Estimates from a network trained on simulations for known or invented materials (not simulated directly):

* a-SiO<sub>2</sub>/VO_x/a-HfO<sub>2</sub> (3.6×10¹⁴ V atoms/cm² in the interlayer): ML-r2SCAN (remark: a learned potential made the glass; this method failed a lab check; the HfO2 is largely crystalline) ΔV<sub>th</sub> -0.233 V